Machine-learning estimates, not calculations

When the Fe_Ga-Ti_Ga complex in wurtzite GaN is calculated with surrogate HSE06, the binding energy evaluated at the valence band's top is 0.07 eV.